Values estimated by a neural network for possibly hypothetical materials:

[ML-r²SCAN] NaTbS₂ (space group R-3m): universal anisotropic index = 0.38
[ML-r²SCAN] V₅Mo₄Zn (space group P4/mmm): universal anisotropic index = 0.74
[ML-r2SCAN+U] BiZnNaO₆ (space group P-31c): universal anisotropic index = 1.44
[ML-r2SCAN+rVV10] NbOAt2 (space group C2): universal anisotropic index = 3.2
[ML-r²SCAN] Ba₄Sc₃Ta₃Zn₆Si₅ (space group P1): universal anisotropic index = 1.24
[ML-r²SCAN] CrNi2RuC (space group P4/mmm): universal anisotropic index = 0.57
[ML-r²SCAN] Pa₄TaZn₆Ni₄Mo₇ (space group C2/m): universal anisotropic index = 0.271
[ML-r²SCAN] α-PbBiVO₅: universal anisotropic index = 2.13
[ML-r²SCAN] Rh3Sc (space group I4/mmm): universal anisotropic index = 0.63
[ML-r²SCAN] Pr₂SiSe₄(CN₂) (space group P-1): universal anisotropic index = 1.17
[ML-r²SCAN] PdPt₅ (space group C2/m): universal anisotropic index = 0.55
[ML-r²SCAN] Sr₈Hg₃CI₄N₈ (space group P2₁/c): universal anisotropic index = 0.42
[ML-r²SCAN] CoRh₃Al₄ (space group P4/mmm): universal anisotropic index = 0.072
[ML-r2SCAN+rVV10] RaAg2InSe4 (space group I-42m): universal anisotropic index = 0.64
[ML-r²SCAN] ZrCuGeAs (space group Pna2₁): universal anisotropic index = 0.150
[ML-r²SCAN] YMn₂Ga₅ (space group I4/mmm): universal anisotropic index = 0.079
[ML-r2SCAN+rVV10] Se₁₄H₁₈F₆Gd₂O₂ (space group P-1): universal anisotropic index = 1.47
[ML-r²SCAN] SrCa8Ag4 (space group P4/nmm): universal anisotropic index = 0.58
[ML-r²SCAN] Ag6Al5 (space group C2/c): universal anisotropic index = 0.42
[ML-r²SCAN] Mn₂Ga₄SiPt₂ (space group R3m): universal anisotropic index = 1.32
[ML-r²SCAN] Zr4RhFe5 (space group Fdd2): universal anisotropic index = 0.54
[ML-r²SCAN] ZnAg₃S₈ (space group R-3): universal anisotropic index = 0.53
[ML-r²SCAN] MgCu₆IrAu (space group C2/m): universal anisotropic index = 1.17
[ML-r²SCAN] AuCd₅ (space group Amm2): universal anisotropic index = 0.29
[ML-r2SCAN+rVV10] Ti4CoAs4CS2 (space group P-4m2): universal anisotropic index = 0.31
[ML-r²SCAN] Cd₂SnSiP₄ (space group I-4): universal anisotropic index = 0.69
[ML-r²SCAN] Ca10Al12Ga8Pt15Au5 (space group R3m): universal anisotropic index = 0.196
[ML-r2SCAN+rVV10] C₁₄H₂₀FeN₁₈S₂ (space group P-1): universal anisotropic index = 3.1
[ML-r²SCAN] Pt₂Au₇ (space group P-31m): universal anisotropic index = 1.08
[ML-r²SCAN] ScHfFePd (space group F-43m): universal anisotropic index = 0.103
[ML-r2SCAN+rVV10] Li₅Sr₃Cd₂ (space group Cmmm): universal anisotropic index = 1.63
[ML-r²SCAN] Ca₃Ni₈Fe (space group P31c): universal anisotropic index = 0.166